Estimated by a model fitted to DFT

formula  space group  case  functional  remark  result
zincblende gallium arsenide  #216  Si_{As}–Fᵢ center  ML-estimated HSE06 hybrid DFT  -  complex binding energy for neutral pair from neutral constituents (energy released on pairing) 1.25 eV
monoclinic zirconia  #14  B_{Zr}–Mnᵢ center  estimated HSE06 hybrid DFT  -  complex binding energy for (B_{Zr}-Mnᵢ)[2−] from B_{Zr}[−] + Mnᵢ[−] (energy released on pairing) 1.4 eV
HfZrO₄ (HZO)  #7  N_{O}–W_{Zr} center, ordered alloy phase  estimated HSE06 hybrid DFT  shallow levels aren't counted  transition level ε(5+/3+) measured from the VBM 1.31 eV
monoclinic HfO2  P21/c  N on O's site next to P on O's site  ML-estimated HSE06 hybrid DFT  -  complex binding energy for neutral pair from neutral constituents (energy released on pairing) 2.38 eV
BN (boron nitride)  #194  interstitial potassium diffusion, hexagonal, q = +1  surrogate HSE06 hybrid DFT  -  migration barrier 0.33 eV
Sc₂O₃ (scandium oxide)  #206  vacancy-mediated fluorine diffusion on the oxygen sublattice, bixbyite, q = +1  estimated r2SCAN meta-GGA  -  migration barrier 2.22 eV
α-tin monoxide  #129  Al_{Sn}–Si_{O} center  ML-HSE06 hybrid DFT  -  complex binding energy for (Al_{Sn}-Si_{O})[3+] from Al_{Sn}[−] + Si_{O}[4+] (energy released on pairing) 2.07 eV
cubic zinc telluride  -  Na_{Zn}–V_{Zn} center  estimated HSE06 hybrid DFT  shallow levels aren't counted  transition level ε(−/2−) measured from the VBM 0.71 eV